# ML estimates

ML-r²SCAN+rVV10 run on Sb [R-3m], dilute Zr solute finished: heat of solution ΔH_sol from the pure element = 0.27 eV